Surrogate-model predictions

[ML-predicted r2SCAN] Y3Al5O12 (Ia-3d), Sn interstitial in charge state +4, garnet: diffusion barrier = 1.67 eV
[ML-HSE06] wurtzite AlN (P63mc), Ge at an Al site paired with Sn replacing an Al atom: binding energy associated with Ge_Al(+1) + Sn_Al(+1) → Ge_Al–Sn_Al(+2) = -0.55 eV